1. Pt3Sn(111) on CoSi(001) (FeSi structure): ML-r2SCAN+rVV10 (remark: this method failed a lab check) work of interfacial separation per unit area 3.24 J/m2
2. B-terminated ScB2(11−21) covered by Ni(111): ML-r2SCAN+rVV10 (remark: this method failed a lab check) work of interfacial separation per unit area 4.65 J/m2
3. La(111) on Sr-ended SrZrO3(101) (orthorhombic perovskite structure): ML-r2SCAN+rVV10 (remark: this method failed a lab check) work of interfacial separation per unit area 1.25 J/m2
4. CaMoO4(001) covered by Re(0001): ML-r2SCAN+rVV10 (remark: this method failed a lab check) work of interfacial separation per unit area 1.15 J/m2
5. MgAl2O4(001) covered by Cd(0001): ML-r2SCAN+rVV10 (remark: this method failed a lab check) work of interfacial separation per unit area 0.47 J/m2
6. Pt(001) on LaAlO3(10−14) (rhombohedral perovskite structure): ML-r2SCAN+rVV10 (remark: this method failed a lab check) work of interfacial separation per unit area 1.52 J/m2
7. B-terminated TiB2(0001) covered by Zn(0001): ML-r2SCAN+rVV10 (remark: this method failed a lab check) work of interfacial separation per unit area 2.42 J/m2
8. NiAl(110) on TaSi2(10−11) (C40 structure): ML-r2SCAN+rVV10 (remark: this method failed a lab check) work of interfacial separation per unit area 2.99 J/m2
9. NiSi2(111) covered by Re(0001): ML-r2SCAN+rVV10 (remark: this method failed a lab check) work of interfacial separation per unit area 3.75 J/m2
10. NiSi(210) covered by Cu(001): ML-r2SCAN+rVV10 (remark: this method failed a lab check) work of interfacial separation per unit area 3.10 J/m2
11. Mg(0001) on TiO2(110) (brookite structure): ML-r2SCAN+rVV10 (remark: this method failed a lab check) work of interfacial separation per unit area 1.43 J/m2
12. Au(111) on BeO(10−10) (wurtzite structure): ML-r2SCAN+rVV10 (remark: this method failed a lab check) work of interfacial separation per unit area 0.56 J/m2
13. NiGe(111) covered by Li(110): ML-r2SCAN+rVV10 (remark: this method failed a lab check) work of interfacial separation per unit area 2.16 J/m2
14. Li2SiO3(100) covered by Ir(001): ML-r2SCAN+rVV10 (remark: this method failed a lab check) work of interfacial separation per unit area 0.75 J/m2
15. La-terminated La2SiO5(010) covered by Bi(0001): ML-r2SCAN+rVV10 (remark: this method failed a lab check) work of interfacial separation per unit area 0.37 J/m2
16. MoSi2(101) covered by Pb(001): ML-r2SCAN+rVV10 (remark: this method failed a lab check) work of interfacial separation per unit area 1.41 J/m2
17. CuZn(110) on Mo2C(111) (ζ-Fe2N structure): ML-r2SCAN+rVV10 (remark: this method failed a lab check) work of interfacial separation per unit area 2.93 J/m2
18. WSi2(001) covered by Ga(010): ML-r2SCAN+rVV10 (remark: this method failed a lab check) work of interfacial separation per unit area 2.29 J/m2
19. TiSi(210) covered by Pd(111): ML-r2SCAN+rVV10 (remark: this method failed a lab check) work of interfacial separation per unit area 4.26 J/m2
20. MoB(110) covered by Rh(001): ML-r2SCAN+rVV10 (remark: this method failed a lab check) work of interfacial separation per unit area 4.83 J/m2
21. Sb(0001) on Y2SiO5(−111) (X2 oxyorthosilicate structure): ML-r2SCAN+rVV10 (remark: this method failed a lab check) work of interfacial separation per unit area 0.42 J/m2
22. Ta2C(0001) covered by Ag(001): ML-r2SCAN+rVV10 (remark: this method failed a lab check) work of interfacial separation per unit area 3.27 J/m2
23. corundum-structured Ga2O3(0001) covered by Tl(0001): ML-r2SCAN+rVV10 (remark: this method failed a lab check) work of interfacial separation per unit area 0.81 J/m2
24. Al-terminated Ta2AlC(0001) covered by Rh(111): ML-r2SCAN+rVV10 (remark: this method failed a lab check) work of interfacial separation per unit area 5.17 J/m2
25. rutile-structured SiO2(110) covered by Re(0001): ML-r2SCAN+rVV10 (remark: this method failed a lab check) work of interfacial separation per unit area 1.27 J/m2
26. In(101) on Si-ended V3Si(111) (A15 structure): ML-r2SCAN+rVV10 (remark: this method failed a lab check) work of interfacial separation per unit area 2.26 J/m2
27. TiAl(101) on WO3(001) (monoclinic tungsten trioxide structure): ML-r2SCAN+rVV10 (remark: this method failed a lab check) work of interfacial separation per unit area 2.30 J/m2
28. MgTiO3(10−14) covered by Ag(111): ML-r2SCAN+rVV10 (remark: this method failed a lab check) work of interfacial separation per unit area 0.69 J/m2
29. Ni(001) on CaWO4(112) (scheelite structure): ML-r2SCAN+rVV10 (remark: this method failed a lab check) work of interfacial separation per unit area 1.05 J/m2
30. CaCO3(10−14) covered by Cu(001): ML-r2SCAN+rVV10 (remark: this method failed a lab check) work of interfacial separation per unit area 0.63 J/m2
31. SrO-terminated SrTiO3(001) covered by Ni(111): ML-r2SCAN+rVV10 (remark: this method failed a lab check) work of interfacial separation per unit area 1.04 J/m2
32. ReB2(10−10) covered by Os(0001): ML-r2SCAN+rVV10 (remark: this method failed a lab check) work of interfacial separation per unit area 5.36 J/m2